Estimated by a model fitted to DFT

[estimated DFT-HSE06] wurtzite GaN [P63mc], Na on Ga's site next to Zn on Ga's site (remark: shallow levels aren't counted): (+/0) defect level above the top of the valence band = 0.33 eV